ML-r²SCAN predicts that cubic Sc2TcRu (#225) has an E_form of -0.3 eV atom⁻¹.
ML-r²SCAN+rVV10 with HSE06 band edges predicts that Bi (0001) bonded to Al-terminated LiAlO2 (101) has an n-type Schottky barrier height of 3.0 eV.